{"formula": "hexagonal LiHoC", "sg": "No. 186", "xc": "ML-r2SCAN meta-GGA", "absorptive part of the interband relative permittivity at 1.25 eV": 10.0}